Machine-learning estimates for materials that may not exist (not simulated directly)

Calculations on trigonal Ho$_{2}$NiZn$_{6}$ in P-3m1 with ML-DFT (r2SCAN) yield an interband contribution to ε$_{2}$ at 0.5 eV of 109.